{"formula": "GaYZn3BaO7", "sg": "P63mc, hexagonal", "xc": "ML-r2SCAN", "largest ωLO among the polar modes [cm^-1]": 696}
{"formula": "Ga2S3", "sg": "Imm2", "xc": "ML-r2SCAN and r2SCAN+rVV10", "largest ωLO among the polar modes [cm^-1]": 435}
{"formula": "RbSb4O6Cl", "sg": "P6/mmm, hexagonal", "xc": "ML-r2SCAN+rVV10 and r2SCAN", "largest ωLO among the polar modes [cm^-1]": 734}
{"formula": "Ga2Ca5Si3O14", "sg": "C2/c, monoclinic", "xc": "ML-r2SCAN", "largest ωLO among the polar modes [cm^-1]": 1072}
{"formula": "ZrTh3O8", "sg": "P-1, triclinic", "xc": "ML-r2SCAN", "largest ωLO among the polar modes [cm^-1]": 693}
{"formula": "CrAsF6", "sg": "R-3", "xc": "ML-r2SCAN+U and HSE06", "largest ωLO among the polar modes [cm^-1]": 688}
{"formula": "BaCuFeO3", "sg": "Pna21", "xc": "ML-r2SCAN", "largest ωLO among the polar modes [cm^-1]": 739}
{"formula": "SiSn2Ge2TeSe6S6", "sg": "Pm, monoclinic", "xc": "ML-r2SCAN and r2SCAN+rVV10", "largest ωLO among the polar modes [cm^-1]": 553}
{"formula": "Ba3BTe4Br", "sg": "I4/mcm, tetragonal", "xc": "ML-r2SCAN and r2SCAN+rVV10", "largest ωLO among the polar modes [cm^-1]": 597}
{"formula": "GeAsS3", "sg": "P21/c", "xc": "ML-r2SCAN+rVV10 and r2SCAN", "largest ωLO among the polar modes [cm^-1]": 430}
{"formula": "MgP2O6", "sg": "P21/c, monoclinic", "xc": "ML-r2SCAN and r2SCAN+rVV10", "largest ωLO among the polar modes [cm^-1]": 1334}
{"formula": "CdNaBSe3", "sg": "P4/mmm, tetragonal", "xc": "ML-r2SCAN+rVV10 and r2SCAN", "largest ωLO among the polar modes [cm^-1]": 768}
{"formula": "Y2La2SrBaO8", "sg": "Pnma, orthorhombic", "xc": "ML-r2SCAN+rVV10 and r2SCAN", "largest ωLO among the polar modes [cm^-1]": 621}
{"formula": "ReNaCsH9", "sg": "Pnma, orthorhombic", "xc": "ML-r2SCAN", "largest ωLO among the polar modes [cm^-1]": 2143}
{"formula": "sulvanite-type TaCu3Te4", "xc": "ML-r2SCAN+rVV10 and r2SCAN", "largest ωLO among the polar modes [cm^-1]": 230}
{"formula": "CoSbP", "sg": "Pbca, orthorhombic", "xc": "ML-r2SCAN", "largest ωLO among the polar modes [cm^-1]": 396}
{"formula": "RuBi2CaO6", "sg": "R3, rhombohedral", "xc": "ML-r2SCAN", "largest ωLO among the polar modes [cm^-1]": 635}
{"formula": "Sn2Sr3As4", "sg": "C2/c, monoclinic", "xc": "ML-r2SCAN", "largest ωLO among the polar modes [cm^-1]": 234}
{"formula": "HgZrYSbO7", "sg": "P21/c, monoclinic", "xc": "ML-r2SCAN", "largest ωLO among the polar modes [cm^-1]": 759}
{"formula": "Ca3Lu2Ge3O12", "sg": "Ia-3d", "xc": "ML-r2SCAN", "largest ωLO among the polar modes [cm^-1]": 798}
{"formula": "Ni6Zr5Mg4Ge5O30", "sg": "C2, monoclinic", "xc": "ML-r2SCAN", "largest ωLO among the polar modes [cm^-1]": 814}
{"formula": "MgCaBaSbP", "sg": "Cmc21, orthorhombic", "xc": "ML-r2SCAN+rVV10 and r2SCAN", "largest ωLO among the polar modes [cm^-1]": 332}
{"formula": "SrY2S4", "sg": "Pnma", "xc": "ML-r2SCAN+rVV10 and HSE06", "largest ωLO among the polar modes [cm^-1]": 361}
{"formula": "CaCs2P2S6", "sg": "P21/c, monoclinic", "xc": "ML-r2SCAN and r2SCAN+rVV10", "largest ωLO among the polar modes [cm^-1]": 630}
{"formula": "Cs2CrO2S2", "sg": "P-4", "xc": "ML-r2SCAN+rVV10 and r2SCAN", "largest ωLO among the polar modes [cm^-1]": 964}
{"formula": "RhAlO3", "sg": "R3m, rhombohedral", "xc": "ML-r2SCAN", "largest ωLO among the polar modes [cm^-1]": 792}
{"formula": "Ho2SrBr8", "sg": "I422, tetragonal", "xc": "ML-r2SCAN", "largest ωLO among the polar modes [cm^-1]": 206}
{"formula": "GeN", "sg": "C2/m, monoclinic", "xc": "ML-r2SCAN+rVV10 and r2SCAN", "largest ωLO among the polar modes [cm^-1]": 832}
{"formula": "Ba2WN3", "sg": "P-1", "xc": "ML-r2SCAN", "largest ωLO among the polar modes [cm^-1]": 851}
{"formula": "CdMgBr3", "sg": "Pnma", "xc": "ML-r2SCAN+rVV10 and r2SCAN", "largest ωLO among the polar modes [cm^-1]": 281}
{"formula": "InYCa2O7", "sg": "P-1, triclinic", "xc": "ML-r2SCAN+U and HSE06", "largest ωLO among the polar modes [cm^-1]": 852}
{"formula": "Rb2Sr2Si3O9", "sg": "Pc", "xc": "ML-r2SCAN", "largest ωLO among the polar modes [cm^-1]": 1086}